Estimates from a network trained on simulations for real and hypothetical materials (not first-principles results)

ML-r²SCAN gives the BiCsI₄O₁₂ (100) surface (P-1) an ionization energy of 6.71 eV.

ML-r²SCAN predicts that the (301) surface of BaSi2 (Pnma) has an ionization energy of 3.28 eV.

ML-r2SCAN+rVV10 predicts that a (11-20)-oriented surface of FrTaF₆ (francium tantalum fluoride) (R-3) has an ionization energy of 9.73 eV.

ML-r²SCAN gives a (102)-oriented surface of MgAl₂Te₄ (magnesium aluminum telluride) (I-4) an ionization energy of 5.66 eV.

ML-r2SCAN+rVV10 gives the InI₂Br (010) surface (Cmcm) an ionization energy of 6.69 eV.

ML-r²SCAN gives a (10-10)-oriented surface of LiNaTiF₆ (lithium sodium titanium fluoride) (P-31c) an ionization energy of 9.24 eV.

ML-r²SCAN predicts that a (011)-oriented surface of Fe₄Ti₃O₁₂ (iron titanium oxide) (Pnma) has an ionization energy of 6.48 eV.

ML-r²SCAN gives the ordered TlTe₀.₂₅Se₀.₇₅ (11-20) surface (R3m) an ionization energy of 4.70 eV.

ML-r2SCAN+rVV10 gives the (0001) surface of PbHf3O8 (R-3) an ionization energy of 7.23 eV.

ML-r²SCAN gives the (010) surface of ScInF4 (Cmcm) an ionization energy of 5.53 eV.

ML-r2SCAN+rVV10 predicts that the B₄GaN₅ (100) surface (Pna2₁) has an ionization energy of 6.20 eV.

ML-r2SCAN+rVV10 gives the AgSc₂O₆P (010) surface (P2₁) an ionization energy of 6.11 eV.